Estimated by a model fitted to DFT

theta-Al2O3 (C2/m), Cd(Al)–H(i) center by ML-HSE06 => binding energy of the complex for Cd(Al)^- + H(i)^+ → (Cd(Al)-H(i))^0 (> 0 is attractive) 0.94 eV